Surrogate-model predictions for known or invented materials.

## Sr₂SnSb₂ (strontium tin antimonide) (space group Cmc2₁)
ML-r2SCAN+rVV10 results
Poisson ratio: 0.271

## Bi₂SmO₄Cl (space group P4/mmm)
ML-r²SCAN results
Poisson ratio: 0.284

## Ge₃Zn₂Sn (space group Cmmm)
ML-r²SCAN results
Poisson ratio: 0.310

## intermetallic Mg₃IrGa₈ (space group P1)
ML-r²SCAN results
Poisson ratio: 0.327

## La₂Y₂S₃ (lanthanum yttrium sulfide) (space group C2/m)
ML-r2SCAN+rVV10 results
Poisson ratio: 0.272

## CaW(PO4)2 (space group P-1)
ML-r2SCAN+U results
Poisson ratio: 0.267

## MnFeP3 (space group P21/m)
ML-r²SCAN results
Poisson ratio: 0.152

## PdPtGe₂Si (space group I4mm)
ML-r²SCAN results
Poisson ratio: 0.363